Approximate values: calculated results with some random noise added.

Approximate HSE06+SOC puts the change in electron Schottky barrier height for the P-for-Si substitution at plane 3, site 4 (4-fold coordinated by Si) in a-Ti₀.₅₀Si₀.₅₀-on-Si contact sample 14 at about -0.05 eV.
The approximate hybrid DFT (HSE06) data give the pair binding energy (positive if bound) for neutral defects for C on N's site next to Mg on B's site in h-BN (P63/mmc) as about 1.3 eV.
Note that the approximate r2SCAN+rVV10 with HSE06 band edges valence-band edge of the bottom layer above that of the top layer for 1L-MoTeSe/1L-MoTe₂ (remark: this method failed a lab check: barrier for holes) is about 0.62 eV.
For Se substituting for Si on the film side of the interface between Si and amorphous Ti₀.₅₀Si₀.₅₀ (sample 10, site 3, coordinated by 4 Ti and 1 Si), the dopant segregation energy referenced to the bulk at the approximate r2SCAN (VASP, relaxed) level of theory is about -2.31 eV.
For the In-for-Si substitution at plane 2, site 1 (4-fold coordinated by Si) in a-Ti₀.₃₃Si₀.₆₇-on-Si contact sample 4, the dopant segregation energy referenced to the bulk expected from approximate r2SCAN (VASP, relaxed) is -0.63 eV.
Applied to the hydrogen-nitrogen pair (Hᵢ–N_O) in monoclinic zirconia (#14), approximate hybrid DFT (HSE06) gives the pair binding energy (positive if bound) for (N_O–Hᵢ)⁻² from N_O⁻¹ + Hᵢ⁻¹ as -0.21 eV.
When V_O-mediated Cl_O diffusion in GeO₂ (germanium dioxide) (#152, α-quartz, q=+1) is treated with approximate hybrid DFT (HSE06), the ΔE_m ([0 0 1] direction) is about 4.04 eV.
